# Values estimated by a neural network

| formula | symmetry | case | method | ionization energy [eV] |
|---|---|---|---|---|
| orthorhombic PbBa₃F₈ | #40 | (001)-oriented surface, from the bulk band edges | ML-HSE06 | 6.98 |
| trigonal Ag₂Tl₂GeS₄ | #162 | (0001)-oriented surface, from the bulk band edges | ML-HSE06 | 4.57 |
| MgCrP2O7 | P21/c | (111) surface, from the bulk band edges | ML-r²SCAN+U | 5.09 |
| orthorhombic bismuth trioxide | #56 | (011)-oriented surface, from the bulk band edges | ML-HSE06 | 5.73 |